Rough figures, taken from calculations and perturbed at random.

The approximate DFT-r2SCAN functional places the grain-boundary segregation free energy ΔG_seg for Ir solute in Pt at 450 K at -0.05 eV.
For Ir solute in Ag at 550 K, the approximate DFT-r2SCAN grain-boundary segregation free energy ΔG_seg is -0.1 eV.
Turning to Al in Ni at 650 K, the approximate DFT-r2SCAN grain-boundary segregation free energy ΔG_seg amounts to about -0.4 eV.
Approximate DFT-r2SCAN predicts the grain-boundary segregation free energy ΔG_seg for Re solute in Ag at 500 K to be about 0.0 eV.
The value we adopt for the approximate DFT-r2SCAN grain-boundary segregation free energy ΔG_seg of Te in Ru at 400 K is -1.24 eV.
We report the approximate DFT-r2SCAN grain-boundary segregation free energy ΔG_seg for Al in Pt at 750 K as about 0.0 eV.
As for Ca solute in W at 700 K, the grain-boundary segregation free energy ΔG_seg with approximate DFT-r2SCAN comes out at -1.76 eV.
Modelling Cu solute in Al at 600 K with approximate DFT-r2SCAN, one finds that the grain-boundary segregation free energy ΔG_seg is about 0.05 eV.
Approximate DFT-r2SCAN grain-boundary segregation free energy ΔG_seg for Cr solute in Cu at 800 K: -0.28 eV.
For Pt solute in Ir at 450 K, the grain-boundary segregation free energy ΔG_seg at the approximate DFT-r2SCAN level of theory is -0.1 eV.
The value we adopt for the approximate DFT-r2SCAN grain-boundary segregation free energy ΔG_seg of H solute in W at 700 K is about -0.9 eV.
The approximate DFT-r2SCAN functional places the grain-boundary segregation free energy ΔG_seg for Be solute in Cu at 400 K at -0.2 eV.
The approximate DFT-r2SCAN prediction for the grain-boundary segregation free energy ΔG_seg of Ga solute in Pt at 800 K is -0.28 eV.
Within the approximate DFT-r2SCAN approximation, the grain-boundary segregation free energy ΔG_seg for Cd solute in Cu at 700 K takes the value -0.4 eV.
Question: For Mg solute in Ag at 750 K, what is the grain-boundary segregation free energy ΔG_seg in approximate DFT-r2SCAN? Answer: -0.11 eV.
We consider Re solute in Pd at 450 K, for which the approximate DFT-r2SCAN grain-boundary segregation free energy ΔG_seg is -0.4 eV.
Note that the approximate DFT-r2SCAN grain-boundary segregation free energy ΔG_seg for Sc solute in Ti at 450 K is -0.05 eV.
The approximate DFT-r2SCAN grain-boundary segregation free energy ΔG_seg for S in Co at 700 K is -1.3 eV.
